Neural-network predictions:

Calculations on La2PtAu6Zn [C2/m] with ML-r2SCAN yield a cohesive energy with SOC of 4.22 eV/atom.
With ML-r2SCAN, we obtain for CaLa4MgCu6 [I-42m] a cohesive energy with SOC of 3.68 eV/atom.
With ML-r2SCAN, we obtain for Y6Lu2Hf3ScN12 [Pmn21] a cohesive energy with SOC of 6.71 eV/atom.
Calculations on intermetallic Pd3CoSn3 [C2/m] with ML-r2SCAN yield a cohesive energy with SOC of 4.03 eV/atom.
With ML-r2SCAN+rVV10, we obtain for Nb2TeS8 [Pm-3m] a cohesive energy with SOC of 4.20 eV/atom.
With ML-r2SCAN+rVV10, we obtain for Be3Te2S [Cc] a cohesive energy with SOC of 3.87 eV/atom.
Calculations on ScNi2As2 (scandium nickel arsenide) [P4/mbm] with ML-r2SCAN yield a cohesive energy with SOC of 4.43 eV/atom.
Calculations on ThSn2N (thorium tin nitride) [P4/nmm] with ML-r2SCAN yield a cohesive energy with SOC of 5.08 eV/atom.
Calculations on BaLa2Sb2 (barium lanthanum antimonide) [P4/mbm] with ML-r2SCAN+rVV10 yield a cohesive energy with SOC of 4.43 eV/atom.
With ML-r2SCAN+rVV10, we obtain for Yb(H2AsO2)3 [Cc] a cohesive energy with SOC of 3.83 eV/atom.
Calculations on intermetallic CaPtTbSn2 [P21/m] with ML-r2SCAN yield a cohesive energy with SOC of 4.41 eV/atom.
Calculations on Se2PGe [P21/m] with ML-r2SCAN yield a cohesive energy with SOC of 3.12 eV/atom.
With ML-r2SCAN, we obtain for intermetallic Zn4InGa [F-43m] a cohesive energy with SOC of 1.76 eV/atom.
With ML-r2SCAN, we obtain for NaMn3Ge2Te6 [R-3m] a cohesive energy with SOC of 2.93 eV/atom.
Calculations on CsHPo [Amm2] with ML-r2SCAN+rVV10 yield a cohesive energy with SOC of 2.15 eV/atom.
Calculations on Sn2SeBr2 [R-3m] with ML-r2SCAN+rVV10 yield a cohesive energy with SOC of 2.95 eV/atom.